Output of a DFT surrogate for possibly hypothetical materials:

Within ML-HSE06, Sr$_6$ZnNb$_2$O$_{12}$ (C2/m) is found to have an estimated bandgap of 4.2 eV.